Formula, Space group, Functional, Colour CIELAB (L*)
Sm2RhGe3, P6/mmm, ML-DFT-r2SCAN, 76.0
Rh2Mo3B3, Ibam, ML-DFT-r2SCAN, 82.1
ScPt2Al2, P21/m, ML-DFT-r2SCAN, 75.4
HfCrGe, P-62m, ML-DFT-r2SCAN, 77.0